| formula | theory | interface energy E_int [J/m^2] |
|---|---|---|
| Pd2Ge in contact with Si (001), with interfacial In | ML-r²SCAN | 0.6 |
| YCu5 in contact with AlAs (001) | ML-r²SCAN | 0.3 |
| YSn3 in contact with InAlAs2 (110) | ML-r²SCAN | 0.1 |
| ScZn in contact with InGaAs2 (110) | ML-r²SCAN | -0.8 |